## Al$_{2}$TiO$_{5}$ (aluminum titanium oxide) (Cmcm, #63), hydrogen interstitial (H$_{i}$)
ML-HSE results
remark: further charges may be stable
(0/1-) defect level above the top of the valence band: 4.55 eV

## β-AlGaO$_{3}$/β-Al$_{0.25}$In$_{0.5}$Ga$_{1.25}$O$_{3}$, pseudomorphic on β-Al$_{0.5}$Ga$_{1.5}$O$_{3}$(010)
an ML model of a dielectric-dependent hybrid + SOC results
remark: this method failed a lab check
valence band discontinuity ΔE$_{v}$ (positive if higher in the first layer): -0.20 eV

## NiAl(110)/CaWO$_{4}$(112) (scheelite type) interface
ML-r2SCAN+rVV10 results
remark: this method failed a lab check
work of interfacial separation per unit area: 0.62 J m⁻²

## a-(HfO$_{2}$)$_{0.671}$(Al$_{2}$O$_{3}$)$_{0.155}$(Nb$_{2}$O$_{5}$)$_{0.087}$(SiO$_{2}$)$_{0.087}$
ML-r2SCAN+rVV10 results
remark: a learned potential made the glass
density (d): 6.94 g/cc

## SrTa$_{2}$F$_{12}$ (strontium tantalum fluoride) (P-1, #2)
ML-r2SCAN+rVV10 results
conduction-band effective mass: 17.1 m_e

## LaMn on amorphous HfO2
ML-r²SCAN results
remark: a learned potential made the glass
unrelaxed work of separation: 2.86 J m⁻²

## Pr(HVO$_{3}$)(H$_{2}$VO$_{2}$)·2H$_{2}$O (P2$_{1}$2$_{1}$2$_{1}$, #19)
ML-r2SCAN+rVV10 results
shear modulus μ: 32.2 GPa

## Tl$_{4}$P$_{6}$O$_{18}$ (C2, #5), interchange of one P atom and one O atom, charge: 0
ML-r2SCAN+rVV10 results
antisite pair formation energy (nearby sites): 7.66 eV

## CuPd(110)/LiTaO$_{3}$(10−10) (lithium niobate type) interface
ML-r2SCAN+rVV10 with HSE06 band edges results
E$_{c}$ − E$_{F}$ at the interface: 1.85 eV

## Sr2MnZn2As2O2 (I4/mmm), (103) surface
ML-r²SCAN results
workfunction: 2.81 eV

## TaMo2C2 (Cmc21)
ML-r²SCAN results
formation enthalpy: -0.30 eV per atom

## W (Im-3m), dilute Au solute
ML-r²SCAN results
solution enthalpy referenced to the pure solute element: 2.01 eV

## NaHf$_{3}$Nb$_{2}$N$_{6}$ (sodium hafnium niobium nitride) (R-3m, #166), (0001) face
ML-r²SCAN results
workfunction: 2.50 eV

## Co$_{6}$Ta$_{2}$Mo$_{2}$O$_{17}$ (cobalt tantalum molybdenum oxide) (R32, #155)
ML-r2SCAN+U+rVV10 results
shear modulus μ: 33.4 GPa

## CdTiO$_{3}$ (cadmium titanium oxide) (Pmc2$_{1}$, #26)
ML-r2SCAN, quasi-harmonic to first order results
direction-averaged linear expansion coefficient α$_{L}$(300 K) computed with the r2SCAN functional: 8.8 ppm/K

## Ru(0001)/h-BN monolayer junction
ML-r2SCAN+rVV10 results
unrelaxed work of separation W$_{sep}$: 0.46 J m⁻²

## Y$_{12}$Ni$_{6}$Tl intermetallic (Im-3, #204), (411) face
ML-r²SCAN results
surface energy σ: 1.20 J m⁻²

## a-Ge$_{13}$Si$_{36}$Te$_{27}$Se$_{24}$
ML-r2SCAN+D3 results
remark: a learned potential made the glass
E$_{form}$: -0.09 eV per atom

## a-(ZnO)$_{0.63}$(SiO$_{2}$)$_{0.17}$(WO$_{3}$)$_{0.11}$(SnO$_{2}$)$_{0.09}$
ML-r2SCAN with HSE06's shift results
remark: a learned potential made the glass; this method failed a lab check
estimated E$_{Tauc}$: 3.63 eV

## a-(Nb$_{2}$O$_{5}$)$_{0.655}$(TiO$_{2}$)$_{0.23}$(Ta$_{2}$O$_{5}$)$_{0.115}$
ML-r²SCAN results
remark: a learned potential made the glass
zero-frequency dielectric constant: 24.4

## a-Ga$_{6}$Ge$_{12}$Si$_{20}$Te$_{62}$
an ML model of a learned potential results
mass per unit volume: 4.62 g/cc

## La5ScP6 (C2/m)
ML-r2SCAN+rVV10 results
shear modulus μ: 49 GPa

## amorphous Y58Si28B10Co4 oxide
ML-r2SCAN+rVV10 results
remark: a learned potential made the glass
E$_{form}$: -3.46 eV per atom

## WYYbLiO$_{6}$ (P2$_{1}$, #4)
ML-r²SCAN results
high-frequency relative permittivity: 6.25